Surrogate-model predictions

ML-HSE06 gives a complex of Cd substituting for In and Mg at an In site in bixbyite In2O3 [Ia-3] (remark: shallow levels aren't counted) a position of the -1/-2 level above the VBM of 1.46 eV.

surrogate HSE06 gives Li on the Si site paired with an extra, interstitial Cl atom in zircon, ZrSiO4 an energy released by the reaction Li_Si(-1) + Cl_i(+1) → Li_Si–Cl_i(0) of 2.42 eV.